These calculated values have been blurred a little, so none is exact

Formula  Space group  Case  Method  Remark  Binding energy E_b (Fermi level at the host's own trapped hole's level, energy released on pairing) [eV]
β-Ga2O3  C2/m  pair made of a C-on-O substitution and a F-on-O substitution (CO–FO)  approximate HSE06 hybrid DFT  C_O–F_O(+6) may not be converged; C_O(+5) may not be converged  -0.74